Estimates, from a fitted model

OK so LuAg2 has an ML-estimated melting point of 1421 kelvin.
Actually the ML-estimated melting temperature T_m of orthorhombic barium sodium oxide BaNa6O4 (No. 52) is 1540 kelvins.
The ML-estimated melting point of the lithium cesium bromide LiCsBr2 (room temperature) is 878 K.
The ML-estimated melting point shown by CsCoI3 is 831 K.
IIRC the ML-estimated melting point of cubic barium cadmium bromide BaCd3Br8 (No. 225) is around 880 K.